## Mg-Nb-In-Rh compound Mg$_{7}$NbIn$_{13}$Rh$_{5}$ (P2/m)
ML-r2SCAN results
Young's modulus: 81 GPa

## K$_{3}$NaSn$_{3}$Se$_{8}$ (potassium sodium tin selenide) (P4/nbm)
ML-r²SCAN+rVV10 results
Young's modulus: 30.6 GPa

## HfGaSi (hafnium gallium silicide) (Cmcm)
ML-r2SCAN results
Young's modulus: 207 GPa

## Ba$_{5}$Ir$_{2}$O$_{9}$ (barium iridium oxide) (P321)
ML-r2SCAN results
Young's modulus: 94 GPa

## ScNSi (Pnma)
ML-r²SCAN+rVV10 results
Young's modulus: 225 GPa

## Cs$_{2}$SrCdI$_{6}$ (cesium strontium cadmium iodide) (R3)
ML-r²SCAN+rVV10 results
Young's modulus: 15.7 GPa

## Ca$_{2}$GdTiO$_{5}$ (calcium gadolinium titanium oxide) (Pmn2$_{1}$)
ML-r2SCAN results
Young's modulus: 156 GPa

## Hf$_{8}$Al$_{3}$In$_{2}$Cu$_{4}$Ge$_{6}$Pd (Cm)
ML-r2SCAN results
Young's modulus: 183 GPa

## Rb2Nd18Se21 (P-3)
ML-r²SCAN+rVV10 results
Young's modulus: 78 GPa

## La10ScSi14Ir6Au2 (P4/nmm)
ML-r2SCAN results
Young's modulus: 141 GPa

## Y-Cu-Ga compound Y$_{2}$CuGa$_{3}$ (P$\bar{6}$m2)
ML-r2SCAN results
Young's modulus: 134 GPa

## HfTi$_{4}$P (hafnium titanium phosphide) (C2/m)
ML-r2SCAN results
Young's modulus: 171 GPa